Surrogate-model predictions (not first-principles results):

| Crystal | Symmetry | Case | Functional | Remark | Result |
|---|---|---|---|---|---|
| a-B0.344C0.172N0.484:H (36 at.% H, density 1.964 g/cm³) | - | - | ML-r2SCAN+rVV10 | a learned potential made the glass | Young's modulus E 124 GPa |
| face-centered cubic Rh | - | Co in dilute solid solution | ML-r2SCAN | - | solution energy referenced to the solute's elemental chemical potential 0.16 eV |
| interface of GaAs1−xSbx (x = 0.6875) with In0.5Al0.5As0.5Sb0.5, strained to InP (001) | - | - | ML-HSE06 + spin-orbit coupling | this method failed a lab check | E_v(GaAs0.3125Sb0.6875) - E_v(In0.5Al0.5As0.5Sb0.5) 0.27 eV |
| β-In0.5Ga1.5O3/β-Ga2O3 on β-Ga2O3(010) | - | - | an ML model of a dielectric-dependent hybrid + spin-orbit coupling | this method failed a lab check | E_c(β-Ga2O3) - E_c(β-In0.5Ga1.5O3) 0.50 eV |
| HfNi2Ga on AlGaN2(10-10) | - | - | ML-r2SCAN | - | interfacial energy γ 0.76 J m⁻² |
| film of Ir(111) [Fm-3m] on Sr3GaN3(0001) [P6_3/m] | - | - | ML-r2SCAN+rVV10 with HSE06 band edges | this method failed a lab check | electron barrier height -0.31 eV |
| tetragonal ZnInGaSe4(211) surface | No. 82 | - | ML-r2SCAN | - | surface energy γ 0.55 J m⁻² |
| film of Nb3Se4(10-10) [P6_3/m] on BaAgP(0001) [P6_3/mmc] | - | - | ML-r2SCAN+rVV10 with HSE06 band edges | this method failed a lab check | electron barrier height 0.66 eV |
| film of Fe(110) on layered boron nitride-type BN(0001) | - | - | ML-r2SCAN+rVV10 with HSE06 band edges | - | electron barrier height 2.75 eV |
| monolayer SnS on a Pt3Sn(111) electrode | - | - | ML-r2SCAN+rVV10 with HSE06 band edges | this method failed a lab check | electron barrier height 1.07 eV |
| amorphous Al52La36Ta12 oxide | - | - | ML-HSE06 | a learned potential made the glass | estimated gap with tail states 5.30 eV |
| Cs2SrBe2O4 | C2/m | - | ML-r2SCAN+rVV10 | - | effective mass of electrons 0.49 m₀ |
| trigonal BaHfSeS2 | No. 163 | at 300 K | ML-r2SCAN+rVV10 | - | lattice contribution to thermal conductivity in the isotopically pure limit 1.90 W/m·K |
| Ca2RhSi | P21/m | - | ML-r2SCAN | - | plasma frequency 3.46 eV |
| interface of ZnO with AlxGa1−xN (x = 0.125), strained to ZnO (10−10) | - | - | ML-HSE06 + spin-orbit coupling | this method failed a lab check | E_c(Al0.125Ga0.875N) - E_c(ZnO) 0.41 eV |
| tetragonal CuAl12 | No. 84 | paired Al-on-Cu and Cu-on-Al antisites, charge: 0 | ML-r2SCAN | - | energy cost of swapping two nearby atoms 0.56 eV |